(201)-oriented Ga3O4 surface (space group P-1), from the bulk band edges; ML-r²SCAN; valence band maximum below the vacuum level 6.70 eV
(100)-oriented Tb2BaS4 surface (space group Pnma), from the bulk band edges; ML-r²SCAN+rVV10 (remark: 4f levels left out); valence band maximum below the vacuum level 4.57 eV
(0001)-oriented SmKSe2 surface (space group R-3m), from the bulk band edges; ML-r²SCAN (remark: 4f levels left out); valence band maximum below the vacuum level 2.18 eV
(110)-oriented BaSe2C2N2 surface (space group C2/c), from the bulk band edges; ML-r²SCAN; valence band maximum below the vacuum level 6.49 eV
(100)-oriented V4Ca3O13 surface (space group C2/c), from the bulk band edges; ML-HSE06; valence band maximum below the vacuum level 8.19 eV
(100)-oriented monoclinic BiBa2SbO6 surface, from the bulk band edges; ML-r²SCAN; valence band maximum below the vacuum level 3.98 eV
Mg5CdS6 (space group C2/m), (10-1) surface, from the bulk band edges; ML-HSE06; valence band maximum below the vacuum level 5.68 eV
ZnBe3Se3S (space group Pmn21), (110) surface, from the bulk band edges; ML-r²SCAN; valence band maximum below the vacuum level 6.14 eV
BaAg2HfSe2S2 (space group C2), (10-1) surface, from the bulk band edges; ML-r²SCAN+rVV10; valence band maximum below the vacuum level 4.87 eV
(010)-oriented Cu2Na6Ge4B12O31 surface (space group Cc), from the bulk band edges; ML-r²SCAN; valence band maximum below the vacuum level 6.32 eV
(102)-oriented ZnMgTe2 surface (space group I-42d), from the bulk band edges; ML-r²SCAN+rVV10; valence band maximum below the vacuum level 5.76 eV
(20-1)-oriented Sc2YN3 surface (space group C2/m), from the bulk band edges; ML-r²SCAN; valence band maximum below the vacuum level 3.39 eV
(121)-oriented MoNiO4 surface (space group Pnna), from the bulk band edges; ML-HSE06; valence band maximum below the vacuum level 8.61 eV
SrGa2As2 (space group P21/c), (10-1) surface, from the bulk band edges; ML-HSE06; valence band maximum below the vacuum level 4.04 eV
(01-12)-oriented BiAgSr3O6 surface (space group R-3c), from the bulk band edges; ML-HSE06; valence band maximum below the vacuum level 5.22 eV
(0001)-oriented SrMg2O3 surface (space group P-3m1), from the bulk band edges; ML-HSE06; valence band maximum below the vacuum level 4.01 eV